ML-HSE06 hybrid DFT gives the (150) face of CaTeSe3 (space group Cmc2_1) (from the bulk band edges) an ionization potential of 5.38 eV. ML-r2SCAN meta-GGA gives the (311) face of scandium pyrogermanate (Sc2Ge2O7) (space group Cmce) (from the bulk band edges) an ionization potential of 7.77 eV. ML-HSE06 hybrid DFT predicts that the (100) surface of PtSnO4 (space group Pnma) (from the bulk band edges) has an ionization potential of 8.43 eV. ML-r2SCAN+rVV10 predicts that the (110) face of silver iron lanthanum sulfide Ag2FeLaS4 (space group I-42m) (from the bulk band edges) has an ionization potential of 5.54 eV. ML-HSE06 hybrid DFT predicts that the (110) face of magnesium zinc oxide Mg2Zn3O8 (space group C2/m) (from the bulk band edges) has an ionization potential of 6.95 eV. ML-HSE06 hybrid DFT predicts that the (114) face of Be4P2Te (space group I-4m2) (from the bulk band edges) has an ionization potential of 5.19 eV. ML-r2SCAN+rVV10 gives the (010) face of nitrosonium hexafluorophosphate ((NO)(PF6)) (space group Pc) (from the bulk band edges) an ionization potential of 9.85 eV. ML-r2SCAN meta-GGA gives the (122) surface of Li5PSe4F2 (space group Amm2) (from the bulk band edges) an ionization potential of 5.54 eV. ML-r2SCAN meta-GGA gives the (100) face of Ho2VO4(NbO4) (space group I-4m2) (from the bulk band edges) (remark: 4f levels left out) an ionization potential of 7.96 eV. ML-r2SCAN meta-GGA predicts that the (001) face of Ge5Si11 (space group P1) (from the bulk band edges) has an ionization potential of 4.84 eV. ML-r2SCAN meta-GGA predicts that the (201) face of potassium americium oxide K5AmO6 (space group C2/m) (from the bulk band edges) has an ionization potential of 2.94 eV. ML-HSE06 hybrid DFT gives the (110) face of CsBaYWO6 (space group F-43m) (from the bulk band edges) an ionization potential of 6.49 eV.